Machine-learning estimates, not calculations

At the ML-estimated r2SCAN+rVV10 level, P2/c GdTaO4(010) on R-3m TlErS2(0001) shows an interface separation energy of 0.25 J m⁻².
At the ML-estimated r2SCAN+rVV10 level, Sr3SiO5(101) [P4/ncc] on an Y2GeO5(10-1) [C2/c] substrate shows an interface separation energy of 1.64 J m⁻².
At the ML-estimated r2SCAN+rVV10 level, TiSi2(010) [Cmcm] on a ZrO2(100) [Pca2_1] substrate (remark: this method failed a lab check: work of separation) shows an interface separation energy of 2.41 J m⁻².
According to ML-estimated r2SCAN+rVV10, the Y-ended aluminium diboride-type YB2(0001)/Pt3Sn(111) interface (remark: this method has passed no lab check, and failed one on pairs that react) has a work of interfacial separation per unit area of 3.78 J m⁻².
At the ML-estimated r2SCAN+rVV10 level, HfB2(10-11) [P6/mmm] on a ScF3(100) [Pm-3m] substrate (remark: this method failed a lab check: work of separation) shows an interface separation energy of 0.86 J m⁻².
According to ML-estimated r2SCAN+rVV10, the valentinite-type Sb2O3(100)/Ir(111) interface (remark: this method failed a lab check: a work of adhesion's change between two substrates) has a work of interfacial separation per unit area of 0.77 J m⁻².
At the ML-estimated r2SCAN+rVV10 level, NiB(111) [Cmcm] on a NdGa2(0001) [P6/mmm] substrate shows an interface separation energy of 3.23 J m⁻².
At the ML-estimated r2SCAN+rVV10 level, CuAu(110) [P4/mmm] on an Ag2ZnSnS4(103) [I-42m] substrate (remark: this method failed a lab check: work of separation) shows an interface separation energy of 1.35 J m⁻².
According to ML-estimated r2SCAN+rVV10, Mo3Ga(110) [Pm-3n] on a Ta2C(10-10) [P-3m1] substrate has an interface separation energy of 5.62 J m⁻².
According to ML-estimated r2SCAN+rVV10, FePt(101) [P4/mmm] on a Mo5Si3(110) [I4/mcm] substrate has an interface separation energy of 4.4 J m⁻².
According to ML-estimated r2SCAN+rVV10, Li2Se(110) [Fm-3m] on an InP(100) [F-43m] substrate has an interface separation energy of 0.65 J m⁻².
At the ML-estimated r2SCAN+rVV10 level, Ti2N(110) [P4_2/mnm] on a LaMg(100) [Pm-3m] substrate shows an interface separation energy of 2.16 J m⁻².
According to ML-estimated r2SCAN+rVV10, RuSb2(010) [Pnnm] on a SrMg2N2(0001) [P-3m1] substrate has an interface separation energy of 0.73 J m⁻².
According to ML-estimated r2SCAN+rVV10, TiAl3(112) [I4/mmm] on an YSe(100) [Fm-3m] substrate has an interface separation energy of 1.41 J m⁻².
At the ML-estimated r2SCAN+rVV10 level, Rh(111) [Fm-3m] on a BAs(111)B [F-43m] substrate (remark: this method failed a lab check: work of separation) shows an interface separation energy of 3.35 J m⁻².
According to ML-estimated r2SCAN+rVV10, SrSb2O6(10-12) [P-31m] on a MgGeN2(010) [Pna2_1] substrate has an interface separation energy of 2.02 J m⁻².
At the ML-estimated r2SCAN+rVV10 level, GeO2(100) [P4_2/mnm] on an InBr(010) [Cmcm] substrate shows an interface separation energy of 0.35 J m⁻².
According to ML-estimated r2SCAN+rVV10, CuPd(110) on Na2O(110) (antifluorite structure) (remark: this method failed a lab check: a work of adhesion's change between two substrates) has a work of interfacial separation per unit area of 1.36 J m⁻².
According to ML-estimated r2SCAN+rVV10, Hf2S(0001) [P6_3/mmc] on a Nb4O5(201) [P4_2/nmc] substrate has an interface separation energy of 3.6 J m⁻².
According to ML-estimated r2SCAN+rVV10, Sr2Ge(100) [Pnma] on a TaBO4(110) [I4_1/amd] substrate has an interface separation energy of 0.96 J m⁻².
At the ML-estimated r2SCAN+rVV10 level, Ta2AlC(0001) [P6_3/mmc] on a GaN(0001)A [P6_3mc] substrate (remark: this method failed a lab check: work of separation) shows an interface separation energy of 4.81 J m⁻².
At the ML-estimated r2SCAN+rVV10 level, CsPbF3(100) [Pm-3m] on a Na2O(111) [Fm-3m] substrate shows an interface separation energy of 0.58 J m⁻².
According to ML-estimated r2SCAN+rVV10, the CrB-type VB(101)/Os(0001) interface (remark: this method has passed no lab check, and failed one on pairs that react) has a work of interfacial separation per unit area of 4.72 J m⁻².
According to ML-estimated r2SCAN+rVV10, ScAlN2(100) [Pmc2_1] [wurtzite (11-20)] on a BaZnF4(110) [Cmc2_1] substrate has an interface separation energy of 1.45 J m⁻².